A fitted model's guesses for materials that may not exist (not calculations).

formula & functional & remark & electron injection barrier [eV] \\
\hline
Zr$_{5}$Si$_{3}$ (10$\bar{1}$0) on top of CaMg$_{2}$As$_{2}$ (10$\bar{1}$1) & ML-r2SCAN+rVV10 with HSE06 band edges & this method failed a lab check & 0.4 \\
ScNi$_{2}$ (100) on top of InSe (0001) [P6$_{3}$/mmc] & ML-r2SCAN+rVV10 with HSE06 band edges & this method failed a lab check & 0.6 \\
V$_{3}$Ge (100) on top of BaHfN$_{2}$ (001) & ML-r2SCAN+rVV10 with HSE06 band edges & this method failed a lab check & 0.2 \\
C15 MgCu2(100) deposited on tetragonal potassium tetrachloroplatinate (111) & ML-r2SCAN+rVV10 with HSE06 band edges & this method failed a lab check & 0.6 \\
Mo$_{2}$C (010) on top of Ba$_{2}$ZnN$_{2}$ (001) & ML-r2SCAN+rVV10 with HSE06 band edges & this method failed a lab check & 0.2 \\
YMg (110) on top of NaO (10$\bar{1}$0) & ML-r2SCAN+rVV10 with HSE06 band edges & this method failed a lab check & 0.7 \\
TiRu (100) on top of Mg$_{2}$NF (001) & ML-r2SCAN+rVV10 with HSE06 band edges & this method failed a lab check & 1.0 \\
Ti$_{6}$Ge$_{5}$ (010) on top of BaAl$_{2}$O$_{4}$ (0001) & ML-r2SCAN+rVV10 with HSE06 band edges & this method failed a lab check & 1.4 \\
Ta$_{2}$Ni (101) on top of CaZn$_{2}$As$_{2}$ (0001), coincidence cell 4 & ML-r2SCAN+rVV10 with HSE06 band edges & this method failed a lab check & 0.7 \\
Ag (111) on top of B$_{6}$O (0001) & ML-r2SCAN+rVV10 with HSE06 band edges & this method failed a lab check & 0.5 \\
Al (111) on top of CaAgP (10$\bar{1}$0) & ML-r2SCAN+rVV10 with HSE06 band edges & this method failed a lab check & 0.0 \\
Pnma Cr3C2(100) on C2/c Lu2SiO5(10-1) & ML-r2SCAN+rVV10 with HSE06 band edges & this method failed a lab check & 2.0 \\